ML-r2SCAN+rVV10 predicts that a (11-20) slab of AlCKSe6Si3 in R3m has a valence band maximum below the vacuum level of 5.32 eV.
ML-r2SCAN+rVV10 gives a (001) slab of AsCaK in P4/nmm a valence band maximum below the vacuum level of 2.61 eV.